Estimates for ideal, clean interfaces

Calculations on BaZrO3 (110) (Pm-3m) covered by AlB2 (10-12) (P6/mmm) with ML-estimated r²SCAN+rVV10 (remark: this method failed a lab check: work of separation) yield a work of separation of 1.52 J/m². Calculations on P-62m Pd2Ge(10-10) on R-3m NaRhO2(10-14) with ML-estimated r²SCAN+rVV10 (remark: this method failed a lab check: work of separation) yield a work of separation of 1.62 J/m². With ML-estimated r²SCAN+rVV10, we obtain for PdHg (101) (P4/mmm) covered by TiW (100) (Fd-3m) [bcc (100)] a work of separation of 3.31 J/m². Calculations on Ca4P2O (101) (I4/mmm) covered by FeNi (101) (P4/mmm) with ML-estimated r²SCAN+rVV10 (remark: this method failed a lab check: work of separation) yield a work of separation of 1.72 J/m². Calculations on NbAs (103) (I4_1md) covered by V3Si (100) (Pm-3n) with ML-estimated r²SCAN+rVV10 yield a work of separation of 3.05 J/m². With ML-estimated r²SCAN+rVV10, we obtain for MgO (100) (Fm-3m) covered by NbTe4 (100) (P4/mcc) (remark: this method failed a lab check: work of separation) a work of separation of 0.37 J/m². Calculations on R-3m Bi2Te3(0001) on R-3 ZnGeO3(0001) with ML-estimated r²SCAN+rVV10 yield a work of separation of 0.39 J/m². With ML-estimated r²SCAN+rVV10, we obtain for Fm-3m ZrB12(100) on P4/nmm SnO(001) (remark: this method failed a lab check: work of separation) a work of separation of 1.27 J/m². Calculations on Pm-3n Nb3Sn(111) on P63/mmc Ho(0001) with ML-estimated r²SCAN+rVV10 yield a work of separation of 3.19 J/m². With ML-estimated r²SCAN+rVV10, we obtain for PbSe (100) (Fm-3m) covered by LiF (100) (Fm-3m) a work of separation of 0.3 J/m². Calculations on P63/mmc Mo2GaC(10-12) on Pnma TlF3(010) with ML-estimated r²SCAN+rVV10 (remark: this method failed a lab check: work of separation) yield a work of separation of 2.96 J/m². Calculations on Ag (001) in contact with Si-terminated Ti3SiC2 (0001) (312 MAX type) with ML-estimated r²SCAN+rVV10 (remark: this method has passed no lab check, and failed one on pairs that react) yield a work of separation of 2.25 J/m². With ML-estimated r²SCAN+rVV10, we obtain for Ti2N (210) (P4_2/mnm) covered by Nb3B2 (111) (P4/mbm) a work of separation of 4.7 J/m². With ML-estimated r²SCAN+rVV10, we obtain for BiInO3 (010) (Pna2_1) covered by LaRh (010) (Cmcm) (remark: this method failed a lab check: work of separation) a work of separation of 1.69 J/m². Calculations on Sr3Ti2O7 (001) (I4/mmm) covered by Nb5Se4 (110) (I4/m) with ML-estimated r²SCAN+rVV10 (remark: this method failed a lab check: work of separation) yield a work of separation of 0.8 J/m². With ML-estimated r²SCAN+rVV10, we obtain for SiC (111)A (F-43m) covered by Cs2O (0001) (R-3m) a work of separation of 0.78 J/m². Calculations on TaN (10-11) (P-62m) covered by CuMnAs (001) (P4/nmm) with ML-estimated r²SCAN+rVV10 yield a work of separation of 2.71 J/m². Calculations on I4/mmm Mn2Au(110) on I4/mmm Pt2Si(101) with ML-estimated r²SCAN+rVV10 yield a work of separation of 2.64 J/m². Calculations on Ni (111) in contact with ZnTiO3 (10−14) (ilmenite type) with ML-estimated r²SCAN+rVV10 (remark: this method failed a lab check: a work of adhesion's change between two substrates) yield a work of separation of 1.58 J/m². With ML-estimated r²SCAN+rVV10, we obtain for Sr4As2O (001) (I4/mmm) covered by InSe (0001) (P-6m2) a work of separation of 0.44 J/m². Calculations on Fd-3m C(110) on Fm-3m LiCl(100) with ML-estimated r²SCAN+rVV10 yield a work of separation of 0.34 J/m². Calculations on K2PdCl4 (111) (P4/mmm) covered by MnIr (112) (P4/mmm) with ML-estimated r²SCAN+rVV10 (remark: this method failed a lab check: work of separation) yield a work of separation of 1.65 J/m². With ML-estimated r²SCAN+rVV10, we obtain for KMgF3 (100) (Pm-3m) covered by SrPd2 (100) (Fd-3m) (remark: this method failed a lab check: work of separation) a work of separation of 0.89 J/m². Calculations on Pm-3n W(100) on P63/mmc Re(10-11) with ML-estimated r²SCAN+rVV10 yield a work of separation of 6.44 J/m². With ML-estimated r²SCAN+rVV10, we obtain for SbI3 (01-12) (R-3) covered by Co2Si (101) (Pnma) (remark: this method failed a lab check: work of separation) a work of separation of 1.59 J/m². With ML-estimated r²SCAN+rVV10, we obtain for I4/mmm Pt2Si(100) on Pnma CoB(210) a work of separation of 3.24 J/m². Calculations on GaS (0001) (P6_3/mmc) covered by RbCaF3 (110) (Pm-3m) with ML-estimated r²SCAN+rVV10 yield a work of separation of 0.26 J/m². With ML-estimated r²SCAN+rVV10, we obtain for I4/mcm TiSb2(101) on Im-3m Ta(110) a work of separation of 3.5 J/m². With ML-estimated r²SCAN+rVV10, we obtain for SeO2 (100) (P4_2/mbc) covered by Li2PdO2 (001) (Immm) a work of separation of 0.63 J/m². Calculations on P6/mmm YGa2(0001) on Pm-3n Nb3Te(111) with ML-estimated r²SCAN+rVV10 yield a work of separation of 3.54 J/m². Calculations on CaZrO3 (100) (Pnma) covered by Bi2GeO5 (110) (Cmc2_1) with ML-estimated r²SCAN+rVV10 yield a work of separation of 1.62 J/m². Calculations on Pm-3m YZn(110) on C2/m TaSb2(001) with ML-estimated r²SCAN+rVV10 yield a work of separation of 2.53 J/m².